Learned estimates of DFT results for known or invented materials (not calculations).

Calculations on Sr3NdTa3O12 (R3m) with ML-r2SCAN shifted to the HSE06 gap yield a threshold energy for direct absorption of 10 per micrometer of 5.48 eV.
Calculations on SiMo(AsO4)2 (P-3) with ML-r2SCAN+U shifted to the HSE06 gap yield a limiting efficiency of a 0.5-micrometre-thick solar cell based on the direct absorption spectrum of 9.4 %.
With ML-r²SCAN, we obtain for intermetallic La4Pt9Ga24 (Ima2) a DOS(E_F) of 0.233 per eV per atom.
With ML-r²SCAN, we obtain for a neutral vacant Sb site in Sb3Se4 (C2/m) (Sb-rich limit) a formation energy before geometry optimization of 0.515 eV.
With ML-r²SCAN, we obtain for Hf9InGa2C9N3 (P-1) an E_b (hole polaron) of 56 meV.
With ML-r²SCAN, we obtain for BaZnSi2Ir2Ru (I-4) a crystal binding energy relative to isolated atoms of 5.45 eV/atom.
With ML-r²SCAN, we obtain for Lu(SeO3)Cl (Pnma) a Debye temperature of 280 K.
Calculations on GeHf5C6 (Pmma) with ML-r²SCAN yield an ε_2^inter(1 eV) of 25.6.